ML-estimated ΔH_f [Co2BrN] = -0.13 eV/atom
ML-estimated ΔH_f [Cr7Si3] = -0.25 eV/atom
ML-estimated ΔH_f [Hg3Zn3Rb4GeO10] = -1.42 eV/atom
ML-estimated ΔH_f [Sb4Au] = 0.18 eV/atom
ML-estimated ΔH_f [CaSeH2O5] = -1.67 eV/atom
ML-estimated ΔH_f [Ti5Te] = -0.28 eV/atom
ML-estimated ΔH_f [GdClS] = -2.41 eV/atom
ML-estimated ΔH_f [SmAgF4 (P-6)] = -3.28 eV/atom
ML-estimated ΔH_f [InCl3 (Cmcm)] = -1.51 eV/atom
ML-estimated ΔH_f [Fe0.45Cr1.55O3] = -2.20 eV/atom
ML-estimated ΔH_f [MgP2] = -0.57 eV/atom
ML-estimated ΔH_f [InF4 (P42/mnm)] = -2.24 eV/atom
ML-estimated ΔH_f [Au4C3] = 0.74 eV/atom